{"formula": "K₃NiBi₃SbF₁₉", "sg": "Cmc2₁, No. 36", "xc": "ML-DFT-HSE06", "electronic permittivity": 2.35}
{"formula": "Sc₄Bi₃", "sg": "I4̄3d, No. 220", "xc": "ML-r2SCAN, quasi-harmonic to first order", "mean linear thermal expansion at 300 K by r2SCAN [10⁻⁶/K]": 14.5}
{"formula": "Ba₁₆Sc₇TiGa₈O₄₈", "sg": "Fmm2, No. 42", "xc": "ML-r2SCAN+U", "shear modulus [GPa]": 68}
{"formula": "Ba₄Mo₂ReO₁₂", "sg": "R3̄m, No. 166", "xc": "ML-r2SCAN+U", "bulk modulus [GPa]": 121}